Estimated by a model fitted to DFT

We ran ML-predicted HSE06 on the Ni_Hf-Sr_Hf complex in monoclinic HfO2 and found that its binding energy for Ni_Hf(-3) + Sr_Hf(-2) → Ni_Hf–Sr_Hf(-5) is -0.85 eV.
We ran estimated HSE06 on one Sr atom in place of a host Hf atom with a single W atom replacing Zr as its nearest neighbour in Hf0.5Zr0.5O2 in hafnia's polar orthorhombic form, with Hf and Zr in alternate (001) planes and found that its binding energy at E_F = mid-gap is 0.99 eV.
When the first-neighbour pair formed by O occupying one As site and substitutional Li on the Ga site in ZB GaAs is calculated with ML-predicted HSE06, the equilibrium binding energy at the conduction band's bottom is 0.97 eV.
When the As_C-Sb_Si complex in 3C-SiC (space group F-43m) is calculated with ML-estimated HSE06, the binding energy associated with As_C(+1) + Sb_Si(+1) + e⁻ → As_C–Sb_Si(+1) is -0.65 eV.
We ran surrogate HSE06 on substitutional C on the O site immediately neighbouring a single Ca atom replacing Ti in rutile TiO2 (space group P42/mnm) (remark: shallow levels aren't counted) and found that its energy of the -2/-3 transition above the valence band top is 2.89 eV.
When a phosphorus vacancy beside a W_In substitution in zinc-blende InP (space group F-43m) is calculated with surrogate HSE06, the binding energy (positive if they attract) (Fermi level at the valence band's top) is -0.84 eV.
When interstitial C in the +2 charge state in Al2O3 (space group C2/m) (θ-phase) is calculated with ML-predicted r2SCAN, the kinetic barrier to long-range diffusion is 1.39 eV.
We ran estimated HSE06 on Ta substituting for Ga beside Si substituting for Ga in β-Ga2O3 and found that its fixed-charge binding energy for Si_Ga(+1) + Ta_Ga(0) → Si_Ga–Ta_Ga(+1) is 0.02 eV.
We ran surrogate HSE06 on the nearest-neighbour pair of one In atom in place of a host Ga atom and an extra Mn atom between lattice sites in wurtzite GaN (space group P63mc) and found that its fixed-charge binding energy for In_Ga(0) + Mn_i(+1) → In_Ga–Mn_i(+1) is 0.1 eV.
When F substituting for O paired with a single B atom replacing Sn at nearest-neighbour distance in rutile SnO2 is calculated with ML-estimated HSE06 (remark: shallow levels aren't counted), the +2/+1 level, VBM-referenced is 0.2 eV.
When the Zr_Ca–V_Ca complex carrying total charge 0 in CaF2 (fluorite-type) is calculated with estimated HSE06, the energy barrier for diffusion (excluding formation) is 2.91 eV.
When As on the S site paired with a S vacancy in the +1 charge state in ZnS (zinc-blende) is calculated with ML-predicted r2SCAN, the long-range migration barrier is 1.87 eV.
We ran ML-estimated HSE06 on the Ba_Ga-Sn_Ga complex in InGaZnO4 (space group P2/m) (an ordered alloy) (remark: shallow levels aren't counted) and found that its (+1/0) level measured from the valence band maximum is 0.87 eV.
When the Si_B-Ti_B pair in bulk hexagonal BN is calculated with ML-estimated HSE06, the binding energy for Si_B(+1) + Ti_B(0) → Si_B–Ti_B(+1) is 0.5 eV.
When the Be_Al-Cr_i pair in wurtzite AlN is calculated with estimated HSE06, the stabilization energy of the pair in Be_Al(0) + Cr_i(+3) → Be_Al–Cr_i(+3) is 1.7 eV.
When Ca on Zn's site next to Nb on Zn's site in wurtzite ZnO is calculated with ML-HSE06, the energy released by the reaction Ca_Zn(0) + Nb_Zn(+1) → Ca_Zn–Nb_Zn(+1) is 0.09 eV.
When the +3 state of the interstitial Y atom in tetragonal ZrO2 is calculated with ML-estimated HSE06, the migration barrier is 2.5 eV.
We ran ML-predicted r2SCAN on Te substituting C and migrating via a C vacancy with charge -2 in C (diamond-cubic) and found that its migration barrier is 9.8 eV.
When Co_Si bound to a nearest-neighbour Si vacancy in NiSi (orthorhombic) is calculated with estimated r2SCAN, the activation energy for migration is 1.75 eV.
When the first-neighbour pair formed by one N atom in place of a host O atom and Nb occupying one Y site in cubic Y2O3 (space group Ia-3) is calculated with ML-predicted HSE06, the complex binding energy with E_F at the conduction band's bottom is 0.47 eV.
When interstitial F next to interstitial Ni in SiGe, ordered as zinc blende (the real alloy is random) is calculated with surrogate HSE06 (remark: shallow levels aren't counted), the +1/0 charge-state transition energy above the VBM is 0.37 eV.
When Fe occupying one La site and Cu at a site normally held by La side by side in A-type La2O3 is calculated with ML-estimated HSE06 (remark: shallow levels aren't counted), the -4/-5 ionization level above the VBM is 4.92 eV.
When the nearest-neighbour pair of substitutional Sb on the W site and one F atom in an interstitial position in bulk 2H-WSe2 is calculated with surrogate HSE06, the binding energy (positive if they attract) (Sb_W(-1) + F_i(-1) → Sb_W–F_i(-2)) is -0.41 eV.